Estimated by a model fitted to DFT

crystal, symmetry, system, method, result
quartz-type germanium(IV) oxide, -, magnesium substituting for germanium paired with copper substituting for germanium, estimated HSE06, association energy (energy cost of separating the pair) for (Cu_Ge-Mg_Ge) (q = -2) formed from Cu_Ge (q = -1) + Mg_Ge (q = -1) 0.8 eV
magnesium monoxide, -, hydrogen interstitial defect paired with indium substituting for magnesium, ML-predicted HSE06, association energy (energy cost of separating the pair) for (In_Mg-Hᵢ) (q = 0) formed from In_Mg (q = +1) + Hᵢ (q = -1) 0.84 eV
diamond cubic Si, Fd-3m, interstitial F next to interstitial Mn, ML-estimated HSE06, association energy (energy cost of separating the pair) for EF at midgap 0.87 eV
cubic diindium trioxide, -, cobalt interstitial defect paired with arsenic substituting for oxygen, surrogate HSE06, association energy (energy cost of separating the pair) for (As_O-Coᵢ) (q = +5) formed from As_O (q = +3) + Coᵢ (q = +2) -1.45 eV
beta-trisilicon tetranitride, -, sodium interstitial defect paired with boron substituting for silicon, ML-predicted HSE06, association energy (energy cost of separating the pair) for (B_Si-Naᵢ) (q = -2) formed from B_Si (q = -1) + Naᵢ (q = -1) -0.03 eV
theta-aluminum(III) oxide, -, sodium substituting for aluminum paired with gallium substituting for aluminum, ML-predicted HSE06, association energy (energy cost of separating the pair) for (Ga_Al-Na_Al) (q = +1) formed from Ga_Al (q = 0) + Na_Al (q = +1) 0 eV
gallium monoarsenide, -, nitrogen interstitial defect paired with a lithium interstitial defect, ML-estimated HSE06, association energy (energy cost of separating the pair) for neutral defects 1.53 eV
cubic Sc2O3, Ia-3, Hf on Sc's site next to Si on O's site, estimated HSE06, association energy (energy cost of separating the pair) for (Hf_Sc-Si_O) (q = 0) formed from Hf_Sc (q = +1) + Si_O (q = -1) 0.72 eV
cubic calcium difluoride, Fm-3m, carbon interstitial defect paired with sodium substituting for calcium, ML-predicted HSE06, association energy (energy cost of separating the pair) for (Na_Ca-Cᵢ) (q = -2) formed from Na_Ca (q = -1) + Cᵢ (q = -1) -0.42 eV
quartz (silicon(IV) oxide), P3₂21, phosphorus substituting for silicon paired with niobium substituting for silicon, surrogate HSE06, association energy (energy cost of separating the pair) for EF at midgap -0.18 eV
zinc-blende CdTe, F-43m, O on Te's site next to a vacancy of Te, estimated HSE06, association energy (energy cost of separating the pair) for (O_Te-V_Te) (q = 0) formed from O_Te (q = 0) + V_Te (q = 0) 0.36 eV
gallium mononitride, -, fluorine interstitial defect paired with chlorine substituting for nitrogen, ML-HSE06, association energy (energy cost of separating the pair) for EF at midgap 1.39 eV